Neural-network predictions for known or invented materials

[ML-r²SCAN+rVV10] bilayer CrAgSb2Se6 (remark: this method failed a lab check): work of separation = 0.35 J/m²
[ML-r²SCAN+rVV10] double-layer ZrNi2Te3 (remark: this method failed a lab check): work of separation = 0.36 J/m²
[ML-r²SCAN+rVV10] double-layer LuNi2Te2 (remark: this method failed a lab check): work of separation = 0.37 J/m²
[ML-r²SCAN+rVV10] double-layer Rh2Se5 (remark: this method failed a lab check): work of separation = 0.55 J/m²
[ML-r²SCAN+rVV10] double-layer BiAg2Se4 (remark: this method failed a lab check): work of separation = 0.43 J/m²
[ML-r²SCAN+rVV10] double-layer Cu2As4Se3Cl2 (remark: this method failed a lab check): work of separation = 0.33 J/m²
[ML-r²SCAN+rVV10] bilayer PdCl2 (remark: this method failed a lab check): work of separation = 0.26 J/m²
[ML-r²SCAN+rVV10] double-layer TeSe2 (remark: this method failed a lab check): work of separation = 0.30 J/m²
[ML-r²SCAN+rVV10] double-layer TaCoSe4 (remark: this method failed a lab check): work of separation = 0.34 J/m²
[ML-r²SCAN+rVV10] bilayer Nb3SI7 (remark: this method failed a lab check): work of separation = 0.26 J/m²
[ML-r²SCAN+rVV10] double-layer TiNbS4 (remark: this method failed a lab check): work of separation = 0.35 J/m²
[ML-r²SCAN+rVV10] double-layer Bi2SeTe2 (remark: this method failed a lab check): work of separation = 0.30 J/m²
[ML-r²SCAN+rVV10] double-layer LaOI (remark: this method failed a lab check): work of separation = 0.26 J/m²
[ML-r²SCAN+rVV10] double-layer ZrSeS (remark: this method failed a lab check): work of separation = 0.28 J/m²
[ML-r²SCAN+rVV10] double-layer Ni(OH)2 (remark: this method failed a lab check): work of separation = 0.64 J/m²
[ML-r²SCAN+rVV10] double-layer TaS2Cl2 (remark: this method failed a lab check): work of separation = 0.23 J/m²
[ML-r²SCAN+rVV10] bilayer Al2Ge2O5(OH)4 (remark: this method failed a lab check): work of separation = 0.40 J/m²
[ML-r²SCAN+rVV10] double-layer TaAgSb2Se6 (remark: this method failed a lab check): work of separation = 0.32 J/m²
[ML-r²SCAN+rVV10] bilayer HfNbS4 (remark: this method failed a lab check): work of separation = 0.33 J/m²
[ML-r²SCAN+rVV10] double-layer CrGeS3 (remark: this method failed a lab check): work of separation = 0.28 J/m²
[ML-r²SCAN+rVV10] double-layer Ta3SiTe6 (remark: this method failed a lab check): work of separation = 0.36 J/m²
[ML-r²SCAN+rVV10] double-layer PbBr2 (remark: this method failed a lab check): work of separation = 0.20 J/m²
[ML-r²SCAN+rVV10] double-layer MnI2 (remark: this method failed a lab check): work of separation = 0.20 J/m²
[ML-r²SCAN+rVV10] bilayer Nb3IrS8 (remark: this method failed a lab check): work of separation = 0.35 J/m²